Properties predicted by machine learning for known or invented materials (not first-principles results).

a-Ba$_{0.7}$Si$_{0.3}$O$_{1.3}$/Ge$_7$Sn gate stack | ML-r²SCAN with hybrid band edges (remark: a learned potential made the glass; this method failed a lab check) | electron tunneling barrier 2.97 eV